Within ML-r2SCAN+rVV10, Al4Ba2SiGeSe12 (No. 4) is found to have a hole effective mass mh* of 1.98 m0.

SrI2·H2O (No. 62) was studied in ML-r²SCAN, where its hole effective mass mh* equals 1.23 m0.